crystal; symmetry; theory; result
orthorhombic barium magnesium hydride BaMgH4; No. 63; ML-HSE06 hybrid DFT; clamped-ion dielectric permittivity ε(∞) 4.09
monoclinic RbAlAs2O7; No. 5; ML-r2SCAN+U and HSE06; clamped-ion dielectric permittivity ε(∞) 2.84
monoclinic SnGeSe2; No. 8; ML-r2SCAN meta-GGA; optical dielectric constant calculated with r2SCAN 21.3
monoclinic Sr7CaSi16O40; No. 3; ML-r2SCAN meta-GGA; clamped-ion dielectric permittivity ε(∞) 2.62
monoclinic lithium hafnium sulfide Li2HfS3; No. 12; ML-r2SCAN and r2SCAN+rVV10; clamped-ion dielectric permittivity ε(∞) 6.09
Li5Be3NbO8; Imm2; ML-HSE06 hybrid DFT; clamped-ion dielectric permittivity ε(∞) 3.26
Li2AgVS4; Fmmm; ML-HSE06 hybrid DFT; clamped-ion dielectric permittivity ε(∞) 5.52
triclinic barium palladium hafnium oxide BaPdHf7O16; No. 1; ML-r2SCAN meta-GGA; clamped-ion dielectric permittivity ε(∞) 4.67
monoclinic barium calcium fluoride BaCa2F6; No. 12; ML-r2SCAN meta-GGA; clamped-ion dielectric permittivity ε(∞) 2.01
orthorhombic AlGeBO5; No. 58; ML-r2SCAN meta-GGA; clamped-ion dielectric permittivity ε(∞) 3.07
RbSr6Th2Cu9P3O27; P-1; ML-r2SCAN meta-GGA; clamped-ion dielectric permittivity ε(∞) 4.29
orthorhombic ErMn3O2(SeO3)2Cl; No. 59; ML-HSE06 hybrid DFT; clamped-ion dielectric permittivity ε(∞) 3.47
Ra3Li12Ga3AgTe2As8; P-1; ML-r2SCAN meta-GGA; optical dielectric constant calculated with r2SCAN 7.97
monoclinic osmium molybdenum selenide OsMo7Se16; No. 8; ML-r2SCAN meta-GGA; optical dielectric constant calculated with r2SCAN 13.8
tetragonal AgInSiS4; No. 82; ML-HSE06 hybrid DFT; clamped-ion dielectric permittivity ε(∞) 5.19
monoclinic Gd3Sc4Fe9Pt4O32; No. 5; ML-PBE0; clamped-ion dielectric permittivity ε(∞) 5.55
triclinic NdTeN3; No. 2; ML-HSE06 hybrid DFT; clamped-ion dielectric permittivity ε(∞) 6.68
tetragonal Ba3GeO5; No. 130; ML-r2SCAN meta-GGA; clamped-ion dielectric permittivity ε(∞) 3.59
orthorhombic CrOF; No. 59; ML-r2SCAN+U+rVV10 and HSE06; clamped-ion dielectric permittivity ε(∞) 3.50
Sr3SeO6; R-3; ML-HSE06 hybrid DFT; clamped-ion dielectric permittivity ε(∞) 3.20
rhombohedral MgPt(BO3)2; No. 148; ML-HSE06 hybrid DFT; clamped-ion dielectric permittivity ε(∞) 3.97
tetragonal magnesium vanadium oxide MgV2O6; No. 136; ML-r2SCAN meta-GGA; clamped-ion dielectric permittivity ε(∞) 8.5
tetragonal radium mercury fluoride RaHg2F6; No. 139; ML-HSE06 hybrid DFT; clamped-ion dielectric permittivity ε(∞) 2.71
ZnNiPtO4; Imma; ML-HSE06 hybrid DFT; clamped-ion dielectric permittivity ε(∞) 5.03
rhombohedral rubidium erbium sulfide RbErS2; No. 166; ML-r2SCANh; clamped-ion dielectric permittivity ε(∞) 4.31
orthorhombic Cd2Ga2Cu2Ag2S7; No. 19; ML-r2SCAN meta-GGA; clamped-ion dielectric permittivity ε(∞) 7.15
monoclinic gallium gadolinium oxide GaGdO3; No. 9; ML-r2SCAN meta-GGA; optical dielectric constant calculated with r2SCAN 3.85
tetragonal K5MnZrNbO5Cl6; No. 75; ML-PBEsol+U; clamped-ion dielectric permittivity ε(∞) 3.35
orthorhombic SiS; No. 36; ML-r2SCAN meta-GGA; optical dielectric constant calculated with r2SCAN 6.83
Tl2MoSe4; P31m; ML-HSE06 hybrid DFT; clamped-ion dielectric permittivity ε(∞) 9.2
monoclinic Be4SnSe3S3; No. 5; ML-r2SCAN and r2SCAN+rVV10; clamped-ion dielectric permittivity ε(∞) 6.11
orthorhombic Bi2O2(SeO3); No. 39; ML-r2SCAN meta-GGA; clamped-ion dielectric permittivity ε(∞) 4.75